At the ML-r2SCAN+rVV10 level, S₈Sb₉Se₇Sn₃ (P2₁/m) shows a mean sound speed of 1.9 km/s.
At the ML-r2SCAN level, As₂LaNa₃ (P3̄m1) shows a mean sound speed of 2.9 km/s.
At the ML-r2SCAN level, Ru3CoSi2 (P6/mmm) shows a mean sound speed of 3.8 km/s.
According to ML-r2SCAN, BaCu2In6 (P6/mmm) has a mean sound speed of 1.7 km/s.
At the ML-r2SCAN level, Pt₃S₄Sc (P3̄) shows a mean sound speed of 2.1 km/s.
According to ML-r2SCAN, CuGa₃Sr₂ (P6̄m2) has a mean sound speed of 2.5 km/s.
According to ML-r2SCAN, BiOPd (P2₁3) has a mean sound speed of 2.0 km/s.
According to ML-r2SCAN, Cu3Ag2IrS6 (C2/m) has a mean sound speed of 2.0 km/s.
At the ML-r2SCAN level, Ce₂Cu₂SSeTe₂ (P4mm) shows a mean sound speed of 2.4 km/s.
At the ML-r2SCAN+rVV10 level, Ca₈HgMgTe₁₀ (C2/m) shows a mean sound speed of 2.5 km/s.
At the ML-r2SCAN level, Al₃In₃La₁₂Sn (Pm) shows a mean sound speed of 2.0 km/s.
At the ML-r2SCAN level, ordered TlTe₀.₅S₁.₅ (P2₁/c) shows a mean sound speed of 1.4 km/s.
According to ML-r2SCAN, Al₈La₃Sr₃ (C2/m) has a mean sound speed of 3.1 km/s.
According to ML-r2SCAN, Cu₂In₂O₉Sr₄ (Fmmm) has a mean sound speed of 3.3 km/s.
At the ML-r2SCAN level, Pd₄Pt₂YZr (R3̄m) shows a mean sound speed of 2.6 km/s.
At the ML-r2SCAN+U level, RbFe3V2O10 (R3) shows a mean sound speed of 3.3 km/s.